Estimates for ideal, clean interfaces

Crystal; Functional; Remark; Work of separation W_sep [J/m^2]
Cmcm NbB(010) on P63/mmc Al5C3N(0001); ML-predicted r²SCAN+rVV10; this method failed a lab check: work of separation; 2.3
platinum manganese (110)/NbGa3 (101) junction; ML-predicted r²SCAN+rVV10; -; 3.4
P-62m TaN(11-20) on I4/mmm Ba2ZnN2(001); ML-predicted r²SCAN+rVV10; this method failed a lab check: work of separation; 1.5
Zn2PN3 (100)/gadolinium aluminate (100) junction; ML-predicted r²SCAN+rVV10; -; 1.2
LaCd (110)/barium zinc fluoride (110) junction; ML-predicted r²SCAN+rVV10; this method failed a lab check: work of separation; 1.7
LaPb3 (110)/Ti2Se (100) junction; ML-predicted r²SCAN+rVV10; -; 2.1
AlB2-type yttrium disilicide (10-10)/arsenic telluride (100) junction; ML-predicted r²SCAN+rVV10; this method failed a lab check: work of separation; 0.4
tungsten diselenide (0001)/cadmium oxide (100) junction; ML-predicted r²SCAN+rVV10; -; 0.5
titanium trisulfide (001)/silicon triboride (010) junction; ML-predicted r²SCAN+rVV10; -; 2.5
R-3m Bi(01-12) on P4/mmm PdHg(101); ML-predicted r²SCAN+rVV10; -; 1.3
platinum (111)/AlInP2 (100) [zincblende (110)] junction; ML-predicted r²SCAN+rVV10; this method failed a lab check: work of separation; 3.2
gold (111)/calcium hydride (011) junction; ML-predicted r²SCAN+rVV10; this method failed a lab check: work of separation; 1.2